Machine-learning estimates, not calculations

monoclinic hafnia, Ni_i-Sr_Hf associate by ML-estimated HSE06 → binding energy (positive if they attract) (Fermi level at the conduction band's bottom) -0.08 eV
α-aluminum oxide, F_i-Na_Al associate by surrogate HSE06 → binding energy (positive if they attract) (Fermi level at mid-gap) -0.21 eV
4H-silicon carbide, In_C-C_Si associate by ML-predicted HSE06 → binding energy (positive if they attract) (C_Si(0) + In_C(+1) → C_Si–In_C(+1)) 2.23 eV
ZrO2 (P42/nmc), Mo migration by the interstitial mechanism, tetragonal, charge +2 by ML-estimated HSE06 → migration barrier 2.18 eV